Surrogate-model predictions for known or invented materials (not calculations).

Q: What does ML-r²SCAN give for orthorhombic BaLuMgPSe₂ (Cmcm)?
A: The r2SCAN electronic dielectric constant is 6.53.

Q: What does ML-r²SCAN give for Y2GaPdCu2Pt2 (P-4m2)?
A: The bulk modulus B_0 is 126 GPa.

Q: What does ML-r2SCAN+rVV10 give for amorphous C₄₃H₂₇Si₃₀ (mass density 2.415 g cm⁻³) (remark: a learned potential made the glass)?
A: The Young's modulus is 206 GPa.

Q: What does ML-r2SCAN+rVV10 give for La2O(MoO3)2 (Pba2)?
A: The electron band mass is 3.0 m_e.